Wherever a method is named below, the value is a machine-learned estimate of what it would give, not a calculation or measurement. Some random noise has been added.

ML-r2SCAN+rVV10 | Rh(001) on SnO2(110) with 2.3e14 silicon atoms per square centimetre between them (remark: this method failed a lab check: a work of adhesion's change between two substrates) | relaxed separation work (lower of the values for leaving the impurity on the film or on the substrate) | about 1.5 J/m2
Entry for the Pb(001)/TaSi2(10-11) boundary decorated with a sheet density of 8.1e14 chlorine atoms per cm² (remark: not checked against measurements): ML-DFT (r2SCAN) work of separation after relaxation = 0.12 J/m2.
For the Cr(110)/Ni2Si(100) stack with oxygen at a dose of 1.1e15 cm^-2 between the layers (remark: not checked against measurements), the relaxed separation work (lower of the values for leaving the impurity on the film or on the substrate) expected from ML-DFT (r2SCAN) is 1.2 J/m2.
As for the Os(0001)/MoN(0001) junction incorporating 9.4 atoms of sulfur per square nanometre (remark: not checked against measurements), the relaxed work of separation (cost per unit area of detaching the film, with the impurity on the more favourable face) with ML-DFT (r2SCAN) comes out at about 1.10 J/m2.
For reference, the ML-r2SCAN+rVV10 relaxed interfacial work of separation for an overlayer of Ba(110) on Sc2O3(110) with hydrogen at 8.8 atoms per nm² at the buried interface (remark: this method failed a lab check: a work of adhesion's change between two substrates) is 1.3 J/m2.
ML-r2SCAN+rVV10 predicts the film-substrate work of separation (including relaxation, with the impurity remaining on the surface where it is more stable) for an overlayer of Mo(110) on Mo-terminated Mo2B(001) with nitrogen at a coverage of 0.44 ML at the buried interface (remark: this method has passed no lab check, and failed one on pairs that react) to be 4.62 J/m2.
The ML-r2SCAN+rVV10 data give the relaxed separation work (lower of the values for leaving the impurity on the film or on the substrate) for the Pt(111)/SnO2(110) interface with 3.1 fluorine atoms per square nanometre (remark: this method failed a lab check: a work of adhesion's change between two substrates) as about 1.9 J/m2.
According to ML-DFT (r2SCAN), the relaxed separation work for W(110) bonded to N-terminated ε-TaN-structured TaN(11-21) with 9.3e14 chromium atoms per square centimetre in between (remark: not checked against measurements) equals about 4.5 J/m2.
With ML-r2SCAN+rVV10, the impurity-modified work of separation for a layer of CuPd(110) on a substrate of Hf-terminated SrHfO3(101) with an amount of nitrogen equivalent to 0.60 ML sandwiched between them (remark: this method failed a lab check: a work of adhesion's change between two substrates) is about 0.4 J/m2.
